Estimates from a network trained on simulations.

* bilayer CdI2O6: ML-r2SCAN+rVV10 (remark: this method failed a lab check) work of separation 0.789 J/m2